Provenance: each value below was estimated by a machine-learned model emulating the named method, and none was calculated or measured. Some random noise has been added.

Surrogate r2SCAN predicts the relaxed work of separation (cost per unit area of detaching the film, with the impurity on the more favourable face) for Cu(111) bonded to BaO-ended cubic perovskite-type BaZrO3(001) with H at a coverage of 2/3 ML in between (remark: not checked against measurements) to be 0.66 J/m².
In the case of amorphous Ta0.9Nb0.1O2.5 on Si(001) with Sb on the Si sublattice at the interface (remark: an idealized interface; a learned potential made the glass), the interface segregation energy (lowest-energy interface site minus semiconductor bulk site) from surrogate r2SCAN is about -0.55 eV.
Evaluating the binding energy for the nearest-neighbour configuration of interstitial Zr and one In atom in place of a host B atom in cubic BN (remark: all defects neutral) with surrogate HSE06 gives about 0.3 eV.
The segregation energy (final minus initial energy as the dopant leaves the semiconductor interior for the best interface site) that surrogate r2SCAN assigns to Ga on a host lattice site at the interface of Si(111) with an overlayer of W5Si3 (remark: an idealized interface) is -0.7 eV.
In surrogate r2SCAN, the dopant segregation energy associated with an interstitial Pt atom at the interface between CoAl and Si(001) (remark: an idealized interface) is about -2.3 eV.
